# Properties predicted by machine learning for materials that may not exist

Within ML-r²SCAN, CaMg3SiN4 (space group I41/a) is found to have an ε<sub>inf</sub> of 4.63.
KRbSe (space group P4/nmm) was studied in ML-r²SCAN and r²SCAN+rVV10, where its ε<sub>inf</sub> equals 3.24.
Within ML-r²SCAN, Zr<sub>2</sub>Hf<sub>3</sub>S<sub>10</sub> (space group P2/c) is found to have an electronic contribution to the dielectric constant from r2SCAN of 7.66.
Within ML-r²SCAN, AgLaF<sub>4</sub> (space group P4/mmm) is found to have an ε<sub>inf</sub> of 2.65.
Within ML-r²SCAN and r²SCAN+rVV10, InBa<sub>3</sub>Se<sub>4</sub>F (space group Pnna) is found to have an ε<sub>inf</sub> of 4.98.
Within ML-r²SCAN, Ba<sub>2</sub>SrGeS<sub>4</sub> (space group Pm) is found to have an electronic contribution to the dielectric constant from r2SCAN of 5.47.
Pb<sub>2</sub>B<sub>2</sub>O<sub>5</sub> (space group P1) was studied in ML-HSE06, where its ε<sub>inf</sub> equals 3.89.
Within ML-r²SCAN, Ge<sub>2</sub>P<sub>2</sub>S<sub>6</sub> (space group P2<sub>1</sub>/c) is found to have an electronic contribution to the dielectric constant from r2SCAN of 6.50.
Within ML-r²SCAN and r²SCAN+rVV10, KPrSiHgSO<sub>4</sub> (space group P-1) is found to have an ε<sub>inf</sub> of 3.80.
Re<sub>3</sub>Zr<sub>2</sub>Rb<sub>3</sub>GeO<sub>18</sub> (space group P2<sub>1</sub>) was studied in ML-r²SCAN, where its ε<sub>inf</sub> equals 3.00.
Within ML-r²SCAN, NbTiSrRbO<sub>6</sub> (space group P4/nmm) is found to have an electronic contribution to the dielectric constant from r2SCAN of 5.19.
AuAcSbH (space group P3m1) was studied in ML-r²SCAN, where its electronic contribution to the dielectric constant from r2SCAN equals 18.1.
AlZnAgS<sub>3</sub> (space group I-42d) was studied in ML-r²SCAN, where its electronic contribution to the dielectric constant from r2SCAN equals 5.32.
Within ML-HSE06, AsS<sub>2</sub> (space group C2) is found to have an ε<sub>inf</sub> of 6.51.
Within ML-PBE0, GdBO<sub>3</sub> (space group P-1) is found to have an ε<sub>inf</sub> of 3.26.
Within ML-r²SCAN, (NO)(PF6) (space group R3) is found to have an electronic contribution to the dielectric constant from r2SCAN of 2.13.
Y<sub>2</sub>O<sub>2</sub>GeN<sub>2</sub> (space group P6<sub>3</sub>/mmc) was studied in ML-HSE06, where its ε<sub>inf</sub> equals 4.52.
PaLa<sub>3</sub>Rb<sub>3</sub>Se<sub>8</sub> (space group R-3m) was studied in ML-r²SCAN and r²SCAN+rVV10, where its ε<sub>inf</sub> equals 4.59.
Within ML-r²SCAN, ZnSiB2P4 (space group I-4) is found to have an electronic contribution to the dielectric constant from r2SCAN of 10.0.
Zn<sub>2</sub>Mn<sub>2</sub>PuCsO<sub>10</sub> (space group Pc) was studied in ML-r²SCAN+U and HSE06, where its ε<sub>inf</sub> equals 3.91.
Within ML-HSE06, K<sub>6</sub>XeO<sub>8</sub> (space group P-1) is found to have an ε<sub>inf</sub> of 2.47.
Within ML-r²SCAN, ZnCaMg<sub>14</sub>O<sub>16</sub> (space group P4/mmm) is found to have an electronic contribution to the dielectric constant from r2SCAN of 3.13.
Within ML-HSE06, on the structure from r²SCAN+rVV10, Ag<sub>2</sub>Al<sub>3</sub>LiAs<sub>2</sub>Se<sub>3</sub> (space group P2<sub>1</sub>) is found to have an ion-clamped dielectric constant from the HSE06 hybrid functional of 6.47.
Within ML-r²SCAN, IrSn<sub>8</sub>Ga<sub>15</sub>O<sub>32</sub> (space group P1) is found to have an electronic contribution to the dielectric constant from r2SCAN of 4.35.
ScLaSr<sub>2</sub>O<sub>5</sub> (space group P2<sub>1</sub>/c) was studied in ML-r²SCAN, where its ε<sub>inf</sub> equals 3.95.
Li<sub>2</sub>Ba<sub>2</sub>Rb<sub>2</sub>GeTe<sub>6</sub> (space group P-1) was studied in ML-r²SCAN, where its electronic contribution to the dielectric constant from r2SCAN equals 5.37.
Within ML-HSE06, BiCoCrLaO<sub>6</sub> (space group R-3) is found to have an ε<sub>inf</sub> of 6.03.
Sr<sub>3</sub>Li<sub>2</sub>Ge<sub>2</sub>Te<sub>4</sub>Se<sub>2</sub> (space group R-3m) was studied in ML-r²SCAN, where its ε<sub>inf</sub> equals 8.7.
Within ML-HSE06, on the structure from B3LYP, SnTiPb<sub>2</sub>O<sub>6</sub> (space group R3) is found to have an ion-clamped dielectric constant from the HSE06 hybrid functional of 5.53.
Cr<sub>2</sub>CuO<sub>5</sub> (space group C2/c) was studied in ML-r²SCAN+U and HSE06, where its ε<sub>inf</sub> equals 8.2.
SrNd2ZnO5 (space group P21/c) was studied in ML-r²SCAN, where its ε<sub>inf</sub> equals 4.29.
VHfO<sub>3</sub> (space group P-1) was studied in ML-HSE06, where its ε<sub>inf</sub> equals 4.79.